Estimated by a model fitted to DFT

ZB GaAs, complex of Fe on the Ga sublattice and a single Cu atom replacing Ga at nearest-neighbour separation; estimated HSE06; energy released by the reaction Cu_Ga(-2) + Fe_Ga(-1) → Cu_Ga–Fe_Ga(-3): -0.6 eV